Estimated by a model fitted to DFT

Compound  Case  Functional  Binding energy for all-neutral constituents [eV]
rutile GeO2  S on O's site next to interstitial Cr  surrogate HSE06  0.39